Estimated by a model fitted to DFT

Calculations on a defect pair of a substitutional Zn dopant and a substitutional B dopant in diamond-cubic Ge with ML-predicted HSE06 yield a binding energy (positive if they attract) (between neutral defects) of -0.6 eV. With ML-HSE06, we obtain for interstitial C next to interstitial Cl in zinc-blende GaSb (space group F-43m) a binding energy (positive if they attract) (C_i(0) + Cl_i(-1) → C_i–Cl_i(-1)) of 0.81 eV. Calculations on a defect pair of N-site O and Ga-site Hf in hexagonal GaN with surrogate HSE06 yield a binding energy (positive if they attract) (Hf_Ga(+1) + O_N(+1) → Hf_Ga–O_N(+2)) of -0.52 eV. Calculations on migration of the Fe interstitial in rhombohedral YOF (charge state 0) with estimated r2SCAN yield a migration barrier of 1.86 eV. With ML-estimated HSE06, we obtain for Nb on Hf's site next to Si on Hf's site in HfO2 (space group Pca21) (remark: shallow levels aren't counted) a transition level above valence band (+3/+2) of 0.34 eV. With ML-r2SCAN, we obtain for migration of the B interstitial in ordered zincblende SiGe (charge state +3) a migration barrier of 0.53 eV. Calculations on Be-vacancy-assisted migration of Be-site Zr in wurtzite BeO (charge state 0) with estimated HSE06 yield a migration barrier of 2.41 eV. Calculations on a defect pair of S-site Si and W-site Cd in tungstenite (WS2) (space group P6_3/mmc) with estimated HSE06 (remark: shallow levels aren't counted) yield a transition level above valence band (-2/-3) of 1.44 eV. With estimated HSE06, we obtain for a defect pair of F in an interstitial position and a C interstitial in 3C-SiC (space group F-43m) a binding energy (positive if they attract) (C_i(+2) + F_i(-1) → C_i–F_i(+1)) of 2.19 eV. Calculations on B on Sn's site next to Si on Sn's site in alpha-SnO (space group P4/nmm) with ML-estimated HSE06 yield a binding energy (positive if they attract) (B_Sn(0) + Si_Sn(0) → B_Sn–Si_Sn(0)) of 0.19 eV. With surrogate HSE06, we obtain for a defect pair of Si-site Ca and O-site C in alpha-quartz SiO2 (remark: shallow levels aren't counted) a transition level above valence band (+1/0) of 3.9 eV. Calculations on migration of the Ba interstitial in zircon-type ZrSiO4 (charge state +2) with ML-predicted HSE06 yield a migration barrier of 0.46 eV. Calculations on interstitial Cr next to interstitial Li in diamond cubic Si (space group Fd-3m) with surrogate HSE06 (remark: shallow levels aren't counted) yield a transition level above valence band (+2/+1) of 0.63 eV. Calculations on a defect pair of H in an interstitial position and O-site Te in sinoite (Si2N2O) with estimated HSE06 yield a binding energy (positive if they attract) (Fermi level at the valence band's top) of -0.82 eV. Calculations on a vacancy of O next to interstitial Fe in anatase TiO2 (space group I41/amd) with estimated HSE06 (remark: shallow levels aren't counted) yield a transition level below conduction band (+3/+2) of 0.08 eV. Calculations on Hf migration by the vacancy mechanism in GaP (space group F-43m) (zinc-blende, on Ga's site, paired with a vacancy of Ga, charge -2) with surrogate HSE06 yield a migration barrier of 2.26 eV.